Crystal	Space group	System	Method	Remark	Result
TaN (110)/monolayer arsenene	-	-	ML-r2SCAN+rVV10	-	unrelaxed work of separation 3.1 J/m²
Ca₃InRu₂Te₉	Pm	-	ML-r2SCAN	-	formation energy -0.8 eV/atom
NiCo2F6	P42/mnm	-	ML-HSE06	-	electronic permittivity 2.4
I4̄2d CuGaS₂ (110) with an Im3̄m V (110) overlayer	-	-	ML-r2SCAN+rVV10	this method failed a lab check	work of separation 3.0 J/m²
La₂IrAlC	P4/mmm	-	ML-r2SCAN	-	predicted band gap 0.0 eV
La2TiO5	Pnma	O vacancy	ML-HSE06	further charges may be stable	transition level above valence band (+1/0) 4.2 eV
Y3SnC	Pm-3m	Y migration by the vacancy mechanism, path: the easiest	ML-r2SCAN on a learned potential's paths	-	migration barrier 1.5 eV
C16H15LiBrN3	P-1	-	ML-HSE06	-	predicted band gap 3.5 eV
melt-quenched amorphous In₉As₅₁Se₄₀	-	-	ML-r2SCAN+rVV10	a learned potential made the glass	density 4.8 g/cm³
In₀.₉₃₇₅Ga₀.₀₆₂₅Sb/InSb grown on CdTe(110)	-	-	ML-HSE06+SOC	this method failed a lab check	electron barrier from the first layer into the second 0.0 eV
Ge in W at 400 K	-	-	ML-r2SCAN	-	free energy of segregation to grain boundaries -1.5 eV
AuNiTe₄ (2L)	-	-	ML-r2SCAN+rVV10	this method failed a lab check	work of separation 0.58 J/m²
Ni₄C	Cm	-	ML-HSE06	-	formation energy 0.1 eV/atom
Mg₃NiGe₇Pd₄₄Pt₁₄	R3̄m	-	ML-r2SCAN	-	resistivity at 300 K 30 μΩ cm
In (001)/monolayer PtSe₂	-	-	ML-r2SCAN+rVV10 with HSE06 band edges	this method failed a lab check	electron barrier 0.7 eV
β-Al0.5In0.5GaO3/β-Al0.5Ga1.5O3 on β-Al0.75In0.5Ga0.75O3(−201)	-	-	an ML model of a dielectric-dependent hybrid+SOC	this method failed a lab check	hole barrier from the first layer into the second 0.3 eV